Machine-learning estimates, not calculations

surrogate r2SCAN+rVV10 run on Sr2Nb5O9(001)/lanthanum oxyselenide (01-11) (remark: this method failed a lab check: work of separation) finished: work of separation per unit area = 1.24 J m⁻²
surrogate r2SCAN+rVV10 run on iron(110)/molybdenum(100) finished: work of separation per unit area = 4.52 J m⁻²
surrogate r2SCAN+rVV10 run on P42/nmc Nb4O5(100) on P-3m1 AgScSe2(0001) (remark: this method failed a lab check: work of separation) finished: work of separation per unit area = 1.98 J m⁻²
surrogate r2SCAN+rVV10 run on SrZn2P2(0001)/indium nitride (0001)A finished: work of separation per unit area = 1.81 J m⁻²
surrogate r2SCAN+rVV10 run on pentaniobium trisilicide (101)/RbO(011) (remark: this method failed a lab check: work of separation) finished: work of separation per unit area = 0.77 J m⁻²
surrogate r2SCAN+rVV10 run on Pm-3m LuMg(100) on Fd-3m LaNi2(100) finished: work of separation per unit area = 2.98 J m⁻²
surrogate r2SCAN+rVV10 run on Pt2B(10-10)/tungsten mononitride (10-10) finished: work of separation per unit area = 1.81 J m⁻²
surrogate r2SCAN+rVV10 run on R-3 La4Ti3O12(10-14) on I41/a SrMoO4(001) finished: work of separation per unit area = 0.97 J m⁻²
surrogate r2SCAN+rVV10 run on Pmc21 ScAlN2(100) [wurtzite (11-20)] on Pnma SrZnO2(001) finished: work of separation per unit area = 2.19 J m⁻²
surrogate r2SCAN+rVV10 run on terbium monotelluride (100)/rhenium(10-11) finished: work of separation per unit area = 2.41 J m⁻²
surrogate r2SCAN+rVV10 run on cobalt monoboride (001)/dinickel germanide (001) finished: work of separation per unit area = 4.43 J m⁻²
surrogate r2SCAN+rVV10 run on lead chloride (101)/RbTbS2(10-14) finished: work of separation per unit area = 0.49 J m⁻²